GdP3 has an ML-estimated enthalpy of formation of -0.83 eV atom⁻¹ at room temperature.